ML estimates for real and hypothetical materials.

We ran ML-r2SCAN+U on a learned potential's paths on V(Te) migration in nickel orthotellurate (P2₁/c, monoclinic) (ion charge: 2, path: the easiest) and found that its migration barrier is 2.67 eV.
We ran ML-HSE06 on the CuCaF₄ (210) surface (I4/mcm, tetragonal) (from the bulk band edges) and found that its ionization potential is 9.10 eV.
When cubic GaAs(110) deposited on cubic TiC(100) is calculated with ML-r2SCAN+rVV10 (remark: this method failed a lab check), the work of separation is 0.99 J/m².
When tetragonal Hg₂GeSe₄(001)/tetragonal ZnCN₂(110) is calculated with ML-r2SCAN+rVV10 with HSE06 band edges, the valence offset (film less substrate) is 1.14 eV.
When LiNaPSeO₆ (P1̄, triclinic) is calculated with ML-r2SCAN, the formation energy is -1.84 eV per atom.
When Ni₃Sc₂P₄ (P4̄m2, tetragonal) is calculated with ML-HSE06, the estimated band gap is 0.00 eV.
When Ba3VSb3 (Cmme) is calculated with ML-r2SCAN, the estimated band gap is 0.08 eV.
When the W₄YB₄ (130) surface (P4₂/n, tetragonal) is calculated with ML-r2SCAN, the surface energy is 2.58 J/m².
We ran ML-r2SCAN+rVV10 on the Nb(110)/SrMoO₄(001) interface (remark: this method failed a lab check) and found that its work of separation is 1.94 J/m².
When AgMg(110) on ZrO2(100) (polar orthorhombic hafnia structure) is calculated with ML-r2SCAN+rVV10 (remark: this method failed a lab check), the work of separation is 1.23 J/m².
We ran ML-r2SCAN+rVV10 on Bi₄Te₃S₃ (R3̄m, rhombohedral) and found that its shear modulus is 19.4 GPa.
We ran ML-r2SCAN+rVV10 with HSE06 band edges on the face-centered cubic Pt(110)/triclinic Mg₂V₂O₇(001) interface (remark: this method failed a lab check) and found that its electron barrier is 0.76 eV.
We ran ML-r2SCAN+rVV10 on tetragonal CdSnP₂(110) deposited on orthorhombic MgTi₂O₅(001) (remark: this method failed a lab check) and found that its work of separation is 0.67 J/m².
We ran an ML model of a dielectric-dependent hybrid + spin-orbit coupling on the SrSnO₃/La₀.₅Y₀.₅Al₀.₂₅Sc₀.₇₅O₃ heterojunction, strained to SrTiO₃ (001) (remark: this method failed a lab check) and found that its hole barrier from the first layer into the second is -0.82 eV.
When Zn₂RhMg (Fm3̄m, cubic) is calculated with ML-r2SCAN, the plasma frequency is 7.19 eV.
We ran an ML model of a dielectric-dependent hybrid + spin-orbit coupling on the NaSbO₃/Bi₀.₅Y₀.₅ScO₃ heterojunction, strained to SrTiO₃ (001) (remark: this method failed a lab check) and found that its hole barrier from the first layer into the second is -1.80 eV.
When migration of the silicon interstitial in PtAl₃Si₈ (Pm3̄m, cubic) (path: the easiest) is calculated with ML-r2SCAN on a learned potential's paths, the migration barrier is 0.56 eV.
When the Mg₀.₀₆₂₅Cd₀.₉₃₇₅Te/Cd₀.₇₅Hg₀.₂₅Te heterojunction, strained to CdTe (110) is calculated with ML-HSE06 + spin-orbit coupling (remark: this method failed a lab check), the electron barrier from the first layer into the second is -0.38 eV.
We ran ML-r2SCAN+U on MnZnSiO₄ (Cmcm, orthorhombic) and found that its estimated band gap is 2.38 eV.
We ran ML-r2SCAN on Sc₄Ca₃O₉ (R3, rhombohedral) (remark: without LO-TO splitting) and found that its highest zone-center phonon frequency is 695 cm⁻¹.
When P21/c Pd7Se2(001) on Pna21 ZnSiN2(120), fit 3 is calculated with ML-r2SCAN+rVV10 (remark: this method failed a lab check), the work of separation is 2.03 J/m².
We ran ML-r2SCAN, from the Fermi surface on CoBaGe (P4/nmm, tetragonal) and found that its mean plasma frequency is 2.33 eV.
When Hf₃V on an amorphous ZrO₂ substrate, with 4.5 O/nm² at the interface is calculated with ML-r2SCAN (remark: a learned potential made the glass), the unrelaxed work of separation is 4.05 J/m².
When Nb2Ga2CoNiIrPt (F-43m) is calculated with ML-HSE06, the estimated band gap is 0.00 eV.